Task: estimate the ML-DFT-r2SCAN result for a solid solution of yttrium in nickel at a temperature of 900 K.
Answer: free energy of segregation to grain boundaries -1.66 eV

Q: What does ML-r2SCAN+rVV10 with HSE06 band edges give for a Ta4AlC3(0001)/BaMg2As2(0001) Schottky contact (remark: this method failed a lab check)?
A: The electron barrier is 0.09 eV.